Rough figures, taken from calculations and perturbed at random

Formula	Space group	System	Functional	Remark	Result
ZnO	-	fluorine–vacancy pair moving on the oxygen sublattice, charge state +3	approximate r2SCAN	The guest and the vacancy have formal charges of one sign, so they may repel, and be kept together only by the definition; The lowest form's or the saddle's largest moves, in the smaller cell and then in HSE06, add up to over 0.8 Å, so HSE06's value is less sure	2D migration barrier in the (0 0 1) plane 0.96 eV
InGaAs2	P-4m2	Ru migration by the interstitial mechanism, ordered zinc-blende, charge +1, unpaired electrons: 1	approximate r2SCAN	The search reached its limit of time before it had tried every likely hop, so a lower path is likelier than usual	2D migration barrier in the (0 0 1) plane 0.37 eV
SnO₂	P4₂/mnm	zirconium–vacancy pair moving on the tin sublattice, rutile, charge state -4	approximate HSE06	-	ΔE_m for 3D migration 3.36 eV
Ge	-	copper hopping between interstitial positions, charge state +1	approximate r2SCAN	The lowest form's or the saddle's largest moves, in the smaller cell and then in HSE06, add up to over 0.8 Å, so HSE06's value is less sure	ΔE_m for 3D migration 0.33 eV
MgO	-	palladium hopping between interstitial positions, charge state 0	approximate HSE06	-	ΔE_m for 3D migration 0.33 eV
BN	F-43m	Ru migration by the interstitial mechanism, zinc-blende, charge +2	approximate r2SCAN	-	ΔE_m for 3D migration 3.86 eV
Si	Fd-3m	W migration by the interstitial mechanism, diamond-cubic, charge +1, unpaired electrons: 1	approximate r2SCAN	If the spin changes on the way, to 3 unpaired electrons, the barrier in r2SCAN could be as low as 2.05 eV; If the spin changes on the way, to 3 unpaired electrons, the barrier in HSE06 could be as low as 1.92 eV	ΔE_m for 3D migration 2.05 eV
ZrSiO₄	I4₁/amd	chlorine–vacancy pair moving on the oxygen sublattice, zircon-type, charge state +3	approximate r2SCAN	-	ΔE_m for 3D migration 3.37 eV
Al₂O₃	R3̄c	calcium–vacancy pair moving on the aluminum sublattice, corundum, charge state -4	approximate r2SCAN	2 of the search's elastic bands or relaxations gave no result, which could hide a lower path; The guest and the vacancy have formal charges of one sign, so they may repel, and be kept together only by the definition	2D migration barrier in the (0 0 1) plane 2.61 eV
GaP	F-43m	Ge migration by the interstitial mechanism, zinc-blende, charge 0	approximate r2SCAN	-	ΔE_m for 3D migration 1.25 eV
SiC	P6₃mc	gallium–vacancy pair moving on the silicon sublattice, 4H, charge state -2, unpaired electrons: 3	approximate r2SCAN	The lowest form has the vacancy as far from the guest as the definition allows, so they may repel, and be kept together only by the definition; At the lowest form or the saddle a carrier is only weakly bound, and spreads over much of the supercell; If the spin changes on the way, to 1 unpaired electrons, the barrier in r2SCAN could be as low as 3.64 eV; If the spin changes on the way, to 1 unpaired electrons, the barrier in HSE06 could be as low as 3.52 eV	2D migration barrier in the (0 0 1) plane 3.45 eV
Ir	Fm-3m	Zn migration by the vacancy mechanism, fcc, on Ir's site, paired with a vacancy of Ir	approximate r2SCAN	-	ΔE_m for 3D migration 2.36 eV
ZrN	Fm3̄m	ruthenium–vacancy pair moving on the zirconium sublattice, rock-salt	approximate r2SCAN	The lowest form has the vacancy as far from the guest as the definition allows, so they may repel, and be kept together only by the definition	ΔE_m for 3D migration 2.3 eV
TiC	Fm-3m	W migration by the vacancy mechanism, rock-salt, on Ti's site, paired with a vacancy of Ti	approximate r2SCAN	The C atoms round a vacancy of Ti can bond to each other in many ways, of which a search meets only some	ΔE_m for 3D migration 7.13 eV
HfSiO₄	I4₁/amd	fluorine hopping between interstitial positions, zircon-type, charge state -1	approximate r2SCAN	-	migration barrier E_m in the [0 0 1] direction 0.13 eV
Si₂N₂O	Cmc2₁	hydrogen hopping between interstitial positions, orthorhombic, charge state +1	approximate r2SCAN	-	migration barrier E_m in the [0 0 1] direction 1.45 eV
GaSb	-	fluorine hopping between interstitial positions, charge state -1	approximate HSE06	-	ΔE_m for 3D migration 0.54 eV
SiO₂	P3₂21	boron hopping between interstitial positions, α-quartz, charge state -1	approximate HSE06	The r2SCAN search in the smaller supercell gave a path whose top lies 0.4 eV above this path's highest saddle in that same cell	ΔE_m for 3D migration 2.71 eV
GeO2	P42/mnm	Au migration by the interstitial mechanism, rutile, charge +3	approximate r2SCAN	-	migration barrier E_m in the [0 0 1] direction 0.72 eV
CaF₂	Fm3̄m	phosphorus hopping between interstitial positions, fluorite-type, charge state +5	approximate r2SCAN	7 of the search's elastic bands or relaxations gave no result, which could hide a lower path; In r2SCAN a form with the displaced host atom further from the guest, or the host further rearranged, lies up to 0.1 eV below the lowest compact form; In r2SCAN the search met a form with two or more host atoms on other elements' sites, 2.6 eV under the path's top	ΔE_m for 3D migration 2.79 eV
ZnSe	-	hafnium hopping between interstitial positions, charge state +2	approximate r2SCAN	-	ΔE_m for 3D migration 0.66 eV
TiO₂	P4₂/mnm	gold hopping between interstitial positions, rutile, charge state +1	approximate r2SCAN	-	migration barrier E_m in the [0 0 1] direction 0.6 eV